Rough figures, taken from calculations and perturbed at random.

With exchange and correlation described by approximate hybrid DFT (HSE06), the migration barrier in the (0 0 1) plane for Ga_i diffusion in wurtzite beryllium oxide (q=+1) is 1.79 eV.
We consider a-Ti0.33(Si,Ge)0.67/Si0.5Ge0.5 interface model 3 with As_Ge in plane 3 (site 3, first shell of 3 Ge and 1 Si), for which the approximate HSE06+SOC impurity segregation energy from the bulk is -0.3 eV.
The approximate hybrid DFT (HSE06) segregation energy from bulk GaAs for S substituting for As at the In0.25Ga0.75As/GaAs(001) heterointerface (1.56×10¹⁴ per cm²) is -0.17 eV.
The table lists the approximate DFT (r2SCAN) upper bound to the energy barrier for 2D migration in the (1 0 0) plane for aluminum-vacancy-assisted migration of aluminum-site indium in θ-alumina (q=-3) as 3.58 eV.
Next is Nb on Ti's site next to a vacancy of O in rutile TiO2 (P42/mnm) (remark: sensitive to the host's soft mode), where approximate hybrid DFT (HSE06) puts the pair binding energy (neutral pair from neutral constituents, energy released on pairing) at -0.20 eV.
For reference, the approximate hybrid DFT (HSE06) metastable (-2/-3) defect level below the bottom of the conduction band for a strontium–fluorine defect pair (Sr_Hf–F_i) in baddeleyite-type hafnium oxide (remark: Sr_Hf–F_i can rearrange into a lower defect) is 3.77 eV.
